Estimated by a model fitted to DFT

Compound & Functional & Remark & W$_{sep}$ [J/m2] \\
\hline
Pnnm CrB4(101) on P-4m2 AlGaAs2(112) [zincblende (110)] & surrogate r2SCAN+rVV10 & this method failed a lab check: work of separation & 1.68 \\
Pm-3m CuAu3(100) on I-43d Y2C3(100) & surrogate r2SCAN+rVV10 & - & 2.71 \\
P63/mmc ZrNi3(10-10) on I4/mmm Sr2TiO4(110) & surrogate r2SCAN+rVV10 & this method failed a lab check: work of separation & 1.71 \\
monoclinic Al$_2$O$_3$ (100) with a cubic VN (100) overlayer & surrogate r2SCAN+rVV10 & this method failed a lab check: work of separation & 2.03 \\
L12-ordered CuAu$_3$ (100) with a pyrite CuS$_2$ (100) overlayer & surrogate r2SCAN+rVV10 & - & 1.56 \\
P63/mmc Re(10-10) on Pnma Pt2Ge3(201) & surrogate r2SCAN+rVV10 & - & 3.49 \\
cubic Mg$_2$Sn (111) with a cubic NbO (110) overlayer & surrogate r2SCAN+rVV10 & this method failed a lab check: work of separation & 1.36 \\
Ti (0001)–BiOCl (001) interface & surrogate r2SCAN+rVV10 & this method failed a lab check: a work of adhesion's change between two substrates & 2.15 \\
Pnma Cr3C2(001) on Fm-3m ScAs(100) & surrogate r2SCAN+rVV10 & - & 2.89 \\
tetragonal Hf$_3$Ge$_2$ (100) with a hexagonal V$_2$AlC (0001) overlayer & surrogate r2SCAN+rVV10 & - & 3.8 \\
orthorhombic AgCuS (001) with a tetragonal Mo$_5$Si$_3$ (110) overlayer & surrogate r2SCAN+rVV10 & this method failed a lab check: work of separation & 2.95 \\
monoclinic Sr$_2$B$_2$O$_5$ (001) with a hexagonal Ti (0001) overlayer & surrogate r2SCAN+rVV10 & this method failed a lab check: work of separation & 1.42 \\
orthorhombic Ag$_2$O$_3$ (010) with an orthorhombic AlGaN$_2$ (100) [wurtzite (11-20)] overlayer & surrogate r2SCAN+rVV10 & - & 3.4 \\
Nb (110)–TiSi (210) interface & surrogate r2SCAN+rVV10 & this method has passed no lab check, and failed one on pairs that react & 3.68 \\
Fdd2 PdF4(110) on R-3m CdCl2(0001) & surrogate r2SCAN+rVV10 & - & 0.23 \\
trigonal AlPO$_4$ (0001) with a rhombohedral PdCoO$_2$ (0001) overlayer & surrogate r2SCAN+rVV10 & this method failed a lab check: work of separation & 2.37 \\
grossite CaAl$_4$O$_7$ (100) with a trigonal SrSb$_2$O$_6$ (11$\bar{2}$0) overlayer & surrogate r2SCAN+rVV10 & - & 1.98 \\
cubic SrZrO$_3$ (100) with a hexagonal Be (10$\bar{1}$1) overlayer & surrogate r2SCAN+rVV10 & this method failed a lab check: work of separation & 1.68 \\
D03-ordered Fe$_3$Al (110) with a cubic AcH$_2$ (110) overlayer & surrogate r2SCAN+rVV10 & - & 1.64 \\
M'-type GdTaO$_4$ (001) with a cubic Ir (110) overlayer & surrogate r2SCAN+rVV10 & this method failed a lab check: work of separation & 1.83 \\
P63/mmc Os(10-11) on Fm-3m KI(110) & surrogate r2SCAN+rVV10 & this method failed a lab check: work of separation & 0.77 \\
AlB2-type ThNi$_2$ (0001) with an orthorhombic Cu$_2$GeTe$_3$ (101) overlayer & surrogate r2SCAN+rVV10 & - & 2.66 \\
cubic MnS (100) with a trigonal Te (10$\bar{1}$0) overlayer & surrogate r2SCAN+rVV10 & - & 0.44 \\
monoclinic ZrS$_3$ (001) with a cubic HfRu (110) overlayer & surrogate r2SCAN+rVV10 & this method failed a lab check: work of separation & 2.19 \\